According to an ML model of a learned potential, amorphous Te45Ga13As42 has a specific mass of 5.2 g/cm3.
According to ML-r2SCAN+rVV10, a dilute Pd solute in Sb (R-3m) has an enthalpy of solution from the pure element of 0.1 eV.
At the ML-r²SCAN level, Cr4AsPdF20(0001) surface (R3m, rhombohedral) (from the bulk band edges) shows a VBM depth below vacuum of 9.0 eV.
According to ML-r2SCAN+rVV10, Hf2S (10-10) (P6_3/mmc)/In2O3 (110) (Ia-3) (remark: this method failed a lab check) has a W_sep of 3.1 J/m².
According to ML-r2SCAN+rVV10, V_Ge^0 in Ir2GeTe (Pmc2_1, orthorhombic) (Ge-rich chemical potentials) has an energy of formation of 2.3 eV.
According to ML-r2SCAN+rVV10, amorphous gallium-germanium-antimony-tellurium (31 at.% Ga, 10 at.% Ge, 18 at.% Sb and 41 at.% Te) (remark: a learned potential made the glass) has a modulus of elasticity of 35 GPa.
According to ML-r2SCAN+rVV10 with HSE06 band edges, a VB2 (10-11) (P6/mmm)/AlN (10-10) (P6_3mc) stack, coincidence cell 2 (remark: this method failed a lab check) has an n-type SBH of 2.7 eV.
At the ML model of the study of adsorption in HSE06+D4 (starting from r2SCAN's structures) level, the (131) face of scandium copper silicide (ScCuSi2) (Cmcm, orthorhombic) shows a ΔE_O* (HSE06+D4) of -1.4 eV.
At the ML-r²SCAN level, TlTi4V2O4N4 (P2_1, monoclinic) shows a shear modulus of 54 GPa.
According to ML-r²SCAN, the La impurity in W at T = 600 K has a GB segregation free energy of -2.7 eV.
At the ML-HSE level, V_Sn in barium tin oxide (BaSn2O5) (Cmcm, orthorhombic) (remark: further charges may be stable) shows an E(0/-) - E_VBM of 1.9 eV.
At the ML-r²SCAN level, V_O^0 in Hf7O11N2 (P1, triclinic) (O-rich chemical potentials) shows an energy of formation of 6.3 eV.
According to ML-r2SCAN+rVV10 with HSE06 band edges, an Au (111) (Fm-3m)/Zn2SnO4 (100) (Imma) [spinel (110)] stack (remark: this method failed a lab check) has an n-type SBH of 0.6 eV.
At the ML-HSE level, amorphous Si80Al20 oxynitride with 11% N (remark: a learned potential made the glass) shows a predicted bandgap energy with band tails included of 5.3 eV.
At the ML-r2SCAN with HSE06 band edges level, Ni on Ge's site in Bi4Ge3O12 (I-43d) (remark: further charges may be stable) shows an E(+/0) - E_VBM of 0.7 eV.
At the ML model of a dielectric-dependent hybrid + SOC level, a SrHfO3/SrSnO3 heterostructure on a (001) Ba0.5Pb0.5Hf0.25Sn0.75O3 substrate (remark: this method failed a lab check) shows a band offset VBM(SrHfO3) − VBM(SrSnO3) of 0.1 eV.
At the ML-r²SCAN level, V_O^0 in KAg3Ge3O8 (Ibam, orthorhombic) (O-rich chemical potentials) shows an energy of formation of 2.8 eV.
According to ML-r2SCAN with hybrid band edges, amorphous Sc2Ge2O7 on 4H-SiC (remark: a learned potential made the glass; this method failed a lab check) has an electron injection barrier of 0.5 eV.
At the ML-r²SCAN level, intermetallic RhIr4 (I4/m, tetragonal) shows a plasma frequency ω_p of 9.0 eV.
At the ML-r2SCAN+rVV10 level, amorphous Si16.7La14.4Mg4.7K3.1O61.2 (remark: a learned potential made the glass) shows a modulus of elasticity of 74 GPa.
At the ML-r2SCAN+rVV10 with HSE06 band edges level, Sm on Hg's site in AgHg2AlTe4 (I-42m) (in the growth that favours it most) (remark: further charges may be stable) shows a defect formation energy at mid-gap of 1.3 eV.
At the ML-r²SCAN level, intermetallic Hf3Zr2Zn3(11-22) surface (P6_3/mcm, hexagonal) shows a WF of 3.8 eV.
According to ML-r2SCAN with HSE06 band edges, Rh3Te2/6H-SiC (0001) (remark: this method failed a lab check) has an n-type SBH of 1.1 eV.
At the ML-r²SCAN level, OMg2In (Pnma, orthorhombic) shows an enthalpy of formation of -1.4 eV atom⁻¹.